At the ML-r²SCAN level, the (130) surface of CuAl₆ (Cmcm) shows a workfunction of 4.2 eV.
According to ML-r²SCAN, LaSrLuNpO₆ (Pc) has an estimated band-gap energy of 1.6 eV.
At the ML-HSE06 level, W on Nb's site in NbOF3 (Cmcm) (remark: further charges may be stable) shows a (+/0) thermodynamic transition level above the valence band edge of 3.7 eV.
At the ML-r²SCAN+rVV10 with HSE06 band edges level, Al3Sc(111) on BaO-ended BaSnO3(001) (cubic perovskite structure) shows an n-SBH of -0.6 eV.
According to ML-r²SCAN+rVV10, CoScO3 (Pnma) has an estimated band-gap energy of 1.2 eV.
At the ML-r²SCAN level, Ba₃Zn₅Tm₂O₁₁ (F-43m) (remark: without LO-TO splitting) shows a highest phonon wavenumber at q = 0 (without LO–TO splitting) of 662 cm⁻¹.
According to ML-r²SCAN, AlScN2 (P4/mmm) has a bulk modulus K of 236 GPa.
At the ML-HSE06 + spin-orbit coupling level, the interface of InAlP (In content 37.5%) with GaAsP (P content 18.75%) on InP(001) (remark: this method failed a lab check) shows a conduction band offset (GaAs₀.₈₁₂₅P₀.₁₈₇₅ relative to In₀.₃₇₅Al₀.₆₂₅P) of -0.2 eV.
At the ML-r²SCAN level, KSr3GeI9 (R3c) shows a modulus of rigidity (G) of 5 GPa.
At the ML-r²SCAN level, Co₃Si on top of amorphous ZrO₂ (remark: a learned potential made the glass) shows an unrelaxed work of adhesion of 1.8 J/m2.
At the ML-r²SCAN+rVV10 level, ordered Cs₀.₅Rb₀.₅SnP (P3m1) shows a direction-averaged phonon thermal conductivity of the isotopically pure crystal at 300 K from the Boltzmann transport equation with r2SCAN of 2.6 W m⁻¹ K⁻¹.
According to ML-r²SCAN+rVV10, amorphous As₇Se₈₃Ti₁₀ (remark: a learned potential made the glass) has a formation energy per atom of -0.1 eV per atom.